Ag$_{4}$CoTa$_{5}$ (space group P4/mmm, no. 123) by ML-DFT (r2SCAN) -> permittivity at 633 nm (ε2) 19.3